Approximate values: calculated results with some random noise added.

For the work of separation with slabs frozen at the interface geometry of CoW in contact with a-SiO2 (remark: a learned potential made the glass), approximate r²SCAN yields 1.57 J m⁻².
Here the interface segregation energy with respect to a bulk-like site in In0.25Ga0.75As for O replacing As at the interface between In0.25Ga0.75As and the GaAs(001) substrate (2D concentration of 1.56×10¹⁴ atoms per cm²) is given by approximate HSE06 as 0.0 eV.
In the case of Ba_{Hf}–H_{i} in monoclinic HfO2 (No. 14) (remark: the host may rearrange around Ba_Hf(0)), the E_bind (neutral pair from neutral constituents, energy released on pairing) from approximate HSE06 is about 4.37 eV.
We consider In in W at 750 K, for which the approximate r²SCAN grain-boundary segregation free energy ΔG_seg is about -1.5 eV.
With exchange and correlation described by approximate HSE06, the E_bind ((O_{C}–Si_{C})⁺² from O_{C}⁺² + Si_{C}⁰, energy released on pairing) for O_{C}–Si_{C} in 4H-SiC is 0.28 eV.
Q: What is the approximate r2SCAN (VASP, relaxed, spin orbit: False) electron injection barrier shift for the indium impurity occupying silicon site 4 in plane 4, surrounded by 4 Si, at an amorphous Mo0.33Si0.67 contact on silicon (sample 4)? A: 0.4 eV.
[approximate HSE06] The migration barrier in all three dimensions for Li_{i} diffusion in bixbyite Sc2O3 (No. 206, q = +1) is 0.53 eV.
Turning to the BiAlO3/CaTi0.75Hf0.25O3 heterojunction, coherently strained to (001)-oriented BiAlO3 (remark: this method failed a lab check: barrier for electrons), the approximate dielectric-dependent hybrid + spin-orbit coupling conduction band offset ΔEc (positive if lower in the first layer) amounts to about 0.15 eV.
For Mn_Ga or Mn_In at the In0.25Ga0.75N/GaN(0001) interface (2D concentration of 2.85×10¹⁴ atoms per cm²) (remark: a nearly equal site gives another shift), approximate HSE06 gives the site energy when replacing gallium in the second atomic layer of In0.25Ga0.75N, with the main interface site taken as zero as about 0.1 eV.
For Ru_{i} diffusion in rutile TiO2 (No. 136, q = +2) (remark: The test that the top is a first-order saddle didn't settle), we find the approximate r²SCAN 3D migration energy Em (upper bound) to be about 3.32 eV.
As for Cl as an interstitial at the interface of Ge on Si0.25Ge0.75(001) (1.59×10¹⁴ per cm²) (remark: another sort of site lies lower; the alloy is an ordered stand-in), the interface segregation energy with respect to a bulk-like site in Si0.25Ge0.75 with approximate HSE06 comes out at -0.01 eV.
The value we adopt for the approximate HSE06 band offset shift (In0.5Al0.5As − InP) of Bi in place of As or P at the interface of In0.5Al0.5As on InP(001) (1.43×10¹⁴ per cm²) is 0.0 eV.
The approximate HSE06 prediction for the (−1/−2) defect level below the bottom of the conduction band of Mg on Al's site next to a vacancy of Al in theta-Al2O3 (C2/m) (remark: Mg_Al–v_Al can rearrange into a lower defect) is 5.12 eV.
In this work, the interface segregation energy with respect to a bulk-like site in In0.5Al0.5P for F as an interstitial at the interface of In0.5Al0.5P on In0.5Ga0.5P(001) (0.78×10¹⁴ per cm²) at the approximate r²SCAN level is about -0.02 eV.
In approximate HSE06, the interface segregation energy with respect to a bulk-like site in Si0.75Ge0.25 associated with Si0.75Ge0.25 on (110) Si with Al substitution for either Ge or Si at the interface (2D concentration of 1.19×10¹⁴ atoms per cm²) (remark: the alloy is an ordered stand-in) is about 0.0 eV.
Modelling Sr3Sn2O7(100)/rhombohedral BaTiO3(11-20) with approximate r2SCAN+rVV10 with HSE06 band edges, one finds that the conduction band offset ΔEc (positive if lower in the substrate) is 1.32 eV.
In the approximate r²SCAN description of the molybdenum–vacancy pair moving on the rhodium sublattice in Rh, the peak energy of the highest guest-atom jump is about 1.92 eV.
